ML estimates for known or invented materials (not simulated directly).

* monoclinic Hf$_{2}$TiPt$_{3}$PdAs$_{4}$ (Pm): ML-r²SCAN Pugh's ratio B/G 2.63
* hexagonal K$_{6}$HgSe$_{4}$ (P6$_{3}$mc): ML-r²SCAN+rVV10 Pugh's ratio B/G 2.23
* tetragonal SrZrAg (I4/mcm): ML-r²SCAN Pugh's ratio B/G 2.29
* trigonal CoN$_{2}$Bi$_{2}$ (P$\bar{3}$m1): ML-r²SCAN+rVV10 Pugh's ratio B/G 2.76
* orthorhombic PdAsNb (Pmn2$_{1}$): ML-r²SCAN Pugh's ratio B/G 3.01
* triclinic C$_{14}$H$_{28}$CoN$_{2}$O$_{12}$ (P$\bar{1}$): ML-r²SCAN+U+rVV10 Pugh's ratio B/G 2.33
* triclinic LaSi$_{2}$As$_{4}$HO$_{16}$ (P$\bar{1}$): ML-r²SCAN Pugh's ratio B/G 1.62
* NiGaScO4 (Imma): ML-r²SCAN+U Pugh's ratio B/G 2.26
* BaLaAg3 (Cmcm): ML-r²SCAN Pugh's ratio B/G 2.83
* orthorhombic NiIrAu$_{2}$ (Cmmm): ML-r²SCAN Pugh's ratio B/G 3.49
* MgSe2 (I4/mcm): ML-r²SCAN Pugh's ratio B/G 1.73
* tetragonal Sr$_{2}$IrCuAs (P4/mmm): ML-r²SCAN Pugh's ratio B/G 2.10
* Ag8Al (P21212): ML-r²SCAN Pugh's ratio B/G 3.50
* NbCoPd2 (Pmmm): ML-r²SCAN Pugh's ratio B/G 2.29
* orthorhombic YGe$_{5}$ (Immm): ML-r²SCAN Pugh's ratio B/G 1.67
* monoclinic Gd$_{8}$Sn$_{3}$O$_{8}$ (C2/m): ML-r²SCAN Pugh's ratio B/G 2.03
* monoclinic Na$_{2}$Sb$_{2}$S$_{6}$ (P2$_{1}$/m): ML-r²SCAN Pugh's ratio B/G 2.19
* orthorhombic NbAg$_{2}$MoS$_{8}$ (Pmm2): ML-r²SCAN+rVV10 Pugh's ratio B/G 2.32
* tetragonal Tm$_{2}$Ti$_{2}$Si$_{3}$GeBi$_{4}$ (P4/m): ML-r²SCAN Pugh's ratio B/G 1.67
* monoclinic Y$_{2}$NiZn (P2$_{1}$/m): ML-r²SCAN Pugh's ratio B/G 3.82
* triclinic Cu$_{2}$P$_{2}$O$_{7}$ (P$\bar{1}$): ML-r²SCAN Pugh's ratio B/G 1.91
* Sr3Al2 (P42/mnm): ML-r²SCAN Pugh's ratio B/G 1.61
* tetragonal Sr$_{3}$YMg$_{4}$ (P4/mmm): ML-r²SCAN Pugh's ratio B/G 1.63
* monoclinic AgPO(AsO$_{4}$) (C2/c): ML-r²SCAN+U Pugh's ratio B/G 2.66
* tetragonal CaBi$_{2}$Sn$_{2}$ (I4/mmm): ML-r²SCAN Pugh's ratio B/G 5.38
* cubic V$_{6}$IrPd (Pm$\bar{3}$): ML-r²SCAN Pugh's ratio B/G 2.06
* cubic CrCu$_{3}$Ni$_{4}$O$_{12}$ (Im$\bar{3}$): ML-r²SCAN+U Pugh's ratio B/G 2.23
* orthorhombic Sc$_{4}$SbSe$_{2}$ (Cmcm): ML-r²SCAN Pugh's ratio B/G 2.22
* trigonal Y$_{2}$CoNiAl$_{4}$ (P$\bar{3}$1m): ML-r²SCAN Pugh's ratio B/G 1.57
* tetragonal LaInS$_{2}$ (I4$_{1}$/amd): ML-r²SCAN+rVV10 Pugh's ratio B/G 2.34
* triclinic Y$_{2}$MgRu$_{2}$ (P$\bar{1}$): ML-r²SCAN Pugh's ratio B/G 2.48
* Ta3TiFe3Ag9 (Cm): ML-r²SCAN Pugh's ratio B/G 2.91